# Predictions of a model fitted to DFT (not calculations)

Calculations on PdZn₂B [Imma] with ML-r2SCAN yield a plasma energy ħω_p of 4.90 eV.
Calculations on TaNb₆Ga [Pm-3] with ML-r2SCAN yield a plasma energy ħω_p of 3.26 eV.
Calculations on Ca₂CuAu₃Ga₄ [P-4m2] with ML-r2SCAN yield a plasma energy ħω_p of 5.61 eV.
With ML-r2SCAN, we obtain for ZrAsP [Pmma] a plasma energy ħω_p of 3.64 eV.
With ML-r2SCAN, we obtain for Nb₆IrAl₂ [C2/m] a plasma energy ħω_p of 3.53 eV.
With ML-r2SCAN, we obtain for Au₆SnV₂ [C2/m] a plasma energy ħω_p of 2.82 eV.
With ML-r2SCAN, we obtain for AgAuPd₆ [R-3] a plasma energy ħω_p of 4.97 eV.
With ML-r2SCAN, we obtain for Zr₅Sc₃Lu [P-6m2] a plasma energy ħω_p of 2.74 eV.
Calculations on Sn3Ba12In [P4/mmm] with ML-r2SCAN yield a plasma energy ħω_p of 1.50 eV.
Calculations on Zr4PbB2N2 [P-6m2] with ML-r2SCAN yield a plasma energy ħω_p of 4.13 eV.
With ML-r2SCAN, we obtain for Er₁₀Ir₁₀C₁₉ [Cm] a plasma energy ħω_p of 2.08 eV.
Calculations on ZrIn [P4/mmm] with ML-r2SCAN yield a plasma energy ħω_p of 5.06 eV.
With ML-r2SCAN, we obtain for Zr₂TiV₂As₄Pd₂Au [P1] a plasma energy ħω_p of 1.37 eV.
Calculations on Sc2Ti20Sn3C16S3 [P-6m2] with ML-r2SCAN yield a plasma energy ħω_p of 2.70 eV.
Calculations on Hf6Al2Te3S3 [P21/c] with ML-r2SCAN+rVV10, from the Fermi surface yield an average plasma frequency of 1.99 eV.
Calculations on TeCu₃Ga₅ [Cmcm] with ML-r2SCAN yield a plasma energy ħω_p of 4.91 eV.
With ML-r2SCAN+rVV10, we obtain for Y₁₀Sn₂P₅Se₅S₂ [P1] a plasma energy ħω_p of 2.52 eV.
With ML-r2SCAN, we obtain for Cr₂Fe₂C₃ [Pmmm] a plasma energy ħω_p of 2.90 eV.
Calculations on Hf6CuP2 [P-62m] with ML-r2SCAN yield a plasma energy ħω_p of 3.31 eV.
Calculations on TiRh₂Si₁₂ [C2/c] with ML-r2SCAN yield a plasma energy ħω_p of 2.07 eV.
With ML-r2SCAN, we obtain for CaYRhGe₂ [C2/m] a plasma energy ħω_p of 2.64 eV.
With ML-r2SCAN, we obtain for Sr₂PdGe₂Sc [Fmmm] a plasma energy ħω_p of 2.03 eV.
Calculations on Mn₄B₄Ir₃Rh₇ [I4mm] with ML-r2SCAN yield a plasma energy ħω_p of 3.15 eV.
With ML-r2SCAN, from the Fermi surface, we obtain for SrLaCr₂Ge₂N₂ [Imm2] an average plasma frequency of 1.96 eV.
Calculations on ScHfIr [Pnma] with ML-r2SCAN yield a plasma energy ħω_p of 2.60 eV.
Calculations on SrAu2CaGe [Imm2] with ML-r2SCAN yield a plasma energy ħω_p of 3.61 eV.
With ML-r2SCAN, we obtain for FeSi₄Zn₂Sn [P4/mmm] a plasma energy ħω_p of 4.54 eV.
With ML-r2SCAN, we obtain for Sc₃CrGa₂ [P4/mmm] a plasma energy ħω_p of 3.15 eV.
With ML-r2SCAN, we obtain for SrPdBi [P-6m2] a plasma energy ħω_p of 4.46 eV.
Calculations on Ca5Pd4Ga [P4/mmm] with ML-r2SCAN yield a plasma energy ħω_p of 4.54 eV.
With ML-r2SCAN, we obtain for Y3Mg4Ag [P4/mmm] a plasma energy ħω_p (r2SCAN) of 3.38 eV.
With ML-r2SCAN, we obtain for YSn₂Pd₄Rh₄ [Amm2] a plasma energy ħω_p of 3.18 eV.